Approximate values from a learned model for materials that may not exist.

When CsCaSb (Cmcm) is calculated with ML-DFT-HSE06, the estimated direct band gap is 2.16 eV.